formula	space group	theory	electron density-of-states effective mass [m0]
C$_{13}$H$_{18}$P$_{2}$O	P2$_{1}$, monoclinic	ML-r²SCAN+rVV10	5.5
CdSe$_{4}$SiZn	P222, orthorhombic	ML-r²SCAN+rVV10	0.194
Br$_{4}$Cs$_{2}$F$_{2}$Tc	C2/m, monoclinic	ML-r²SCAN+rVV10	16.9
AgNa$_{2}$P	Cmcm, orthorhombic	ML-r2SCAN meta-GGA	0.48
K3RbCo2Br6Cl2	Pnma	ML-r²SCAN+U+rVV10	17.9
BaAg2MnV2O8	P-3	ML-r²SCAN+U	4.8
AgPPtSO8	P21	ML-r²SCAN+U	4.1
Ba$_{2}$HgO$_{4}$	P2$_{1}$/c, monoclinic	ML-r²SCAN+U	3.9
AuCaGeS$_{2}$	P-1, triclinic	ML-r²SCAN+rVV10	0.84
Mo$_{3}$O$_{17}$Ru$_{2}$Y$_{2}$	P-1, triclinic	ML-r2SCAN meta-GGA	8.7
Br$_{9}$Cr$_{2}$Cs$_{3}$	P6$_{3}$/mmc, hexagonal	ML-r²SCAN+rVV10	5.0
Cs2CuScCl6	Fm-3m	ML-r²SCAN+rVV10	7.4